Output of a DFT surrogate for materials that may not exist (not simulated directly).

[ML-DFT-r2SCAN] tetragonal Zr2MoRh (P4/mmm): ωp = 5.05 eV
[ML-DFT-r2SCAN] tetragonal CaYNi4Ge4 (P4/mmm): ωp = 4.66 eV
[ML-DFT-r2SCAN] trigonal Y4Nb6Zn5Ni3Au4 (P-3m1): ωp = 2.06 eV
[ML-DFT-r2SCAN] TaAl6Cu6GeC6 (Cm): ωp = 3.41 eV
[ML-DFT-r2SCAN] orthorhombic NaHf3V15Mo18Pd3 (Imm2): ωp = 3.02 eV
[ML-r2SCAN+rVV10] MgSnSe (P4/nmm): ωp = 4.54 eV
[ML-DFT-r2SCAN] Y6Au2Li (Immm): ωp = 1.60 eV
[ML-DFT-r2SCAN] orthorhombic ScAl2Si2 (Pmmm): ωp = 5.40 eV
[ML-DFT-r2SCAN] tetragonal Hf2Co (I4/mcm): ωp = 2.79 eV
[ML-DFT-r2SCAN] monoclinic Zr2Ti4Ge3C3 (C2/c): ωp = 3.60 eV
[ML-DFT-r2SCAN] orthorhombic ScSb3Rh4 (Pmmm): ωp = 4.16 eV
[ML-DFT-r2SCAN] orthorhombic YFIr (Imma): ωp = 3.41 eV